Machine-learning estimates, not calculations

a ScAl3(111)/V2GaC(0001) junction was studied in estimated r2SCAN+rVV10, where its work of separation equals 4.5 J/m². a Pt(110)/TiSi2(111) (Fddd) junction was studied in estimated r2SCAN+rVV10, where its work of separation equals 4.97 J/m². Within estimated r2SCAN+rVV10, a TaAs(001)/CaCN2(11-20) junction (remark: this method failed a lab check: work of separation) is found to have a work of separation of 0.16 J/m². a Cu2ZnSnS4(001)/BaO2(001) junction was studied in estimated r2SCAN+rVV10, where its work of separation equals 0.76 J/m². an Ag2SiS3(001)/BaSe(100) junction was studied in estimated r2SCAN+rVV10, where its work of separation equals 0.74 J/m². Within estimated r2SCAN+rVV10, an IrAs3(110)/MgTe2(110) junction is found to have a work of separation of 1.27 J/m². Within estimated r2SCAN+rVV10, a Ta5N6(0001)/NaNO3(0001) junction (remark: this method failed a lab check: work of separation) is found to have a work of separation of 3.02 J/m². Within estimated r2SCAN+rVV10, Im-3m Na(110) on Im-3m Li(100) is found to have a work of separation of 0.66 J/m². an Ir3Si(001)/Mg(0001) junction was studied in estimated r2SCAN+rVV10, where its work of separation equals 3.99 J/m². a MoP(10-11)/Ti(10-10) junction was studied in estimated r2SCAN+rVV10, where its work of separation equals 4.73 J/m². Within estimated r2SCAN+rVV10, a ZrRh3(100)/Ti5Al2C3(0001) junction is found to have a work of separation of 5.76 J/m². Within estimated r2SCAN+rVV10, a Ti3Al(20-21)/ZrH2(101) junction is found to have a work of separation of 2.82 J/m².